# Machine-learning estimates for materials that may not exist (not first-principles results)

Pm(0001) (P6_3/mmc) on a GeTe(100) (Fm-3m) substrate, fit 2 by ML-r²SCAN+rVV10 with HSE06 band edges (remark: this method failed a lab check; 4f levels left out) -> electron barrier height 0.3 eV
Ca5Cs6S12Se2U2 [C2], S-site N (N_{S}) by ML-r²SCAN+rVV10 with HSE06 band edges (remark: further charges may be stable) -> transition level ε(0/-1) measured from the VBM 1.0 eV
K6Mg5Ti3Be2S16 [Fddd], titanium antisite on the potassium site, in the growth that favours it most by ML-r²SCAN+rVV10 with HSE06 band edges (remark: further charges may be stable) -> defect formation energy at mid-gap 1.7 eV
GaGeLi3O5 [Imm2] by ML-DFT (r2SCAN) -> predicted band gap 3.6 eV
Ca3AsN(100) (Pnma) deposited on Rb2S(111) (Fm-3m) by ML-r²SCAN+rVV10 with HSE06 band edges -> valence band offset ΔE_v (positive if lower in the substrate) 2.4 eV
amorphous Ge12Se64S24 by ML-r²SCAN+rVV10 (remark: a learned potential made the glass) -> Young's modulus E 11 GPa
monolayer WSi2N4 on IrTe2 by ML-r²SCAN+rVV10 with HSE06 band edges (remark: this method failed a lab check) -> electron barrier height 2.0 eV
TiN(001) in contact with WSi2(101) (molybdenum disilicide type) by ML-r²SCAN+rVV10 (remark: this method failed a lab check) -> separation work 1.8 J/m²
AsAuBa2Cs4Cu2Sb4 [P3] by ML-r²SCAN+rVV10 -> CBM effective mass 0.6 m_e
Ca0.5Pb0.5Zr0.5Hf0.5O3–BaHf0.75Ti0.25O3 heterointerface, pseudomorphic on Ba0.5Pb0.5HfO3(001) by an ML model of a dielectric-dependent hybrid+SOC (remark: this method failed a lab check) -> conduction band offset ΔE_c (positive if lower in the first layer) -1.2 eV
Na3ScCr2S6 [C2/m], (100) surface by ML-r²SCAN+rVV10 -> surface energy σ 0.7 J/m²
Sc on 4H-SiC(000-1) by ML-DFT (r2SCAN) -> areal energy density of the interface -0.9 J/m²